compound, space group, functional, colour CIELAB (L*)
ScAgPd5Pt intermetallic, #55, ML-r2SCAN, 80.6
strontium bismuth osmium oxide (Sr6Bi4Os7O26), #81, ML-r2SCAN, 48.0
copper cadmium silicide (Cu2CdSi), #225, ML-r2SCAN, 85.3
CaCoNiSn intermetallic, #216, ML-r2SCAN, 77.2